Estimates for ideal, clean interfaces

1. TaS$_{3}$(10-1)/InN(10-10): surrogate r2SCAN+rVV10 (remark: this method failed a lab check: work of separation) W$_{sep}$ 0.56 J m⁻²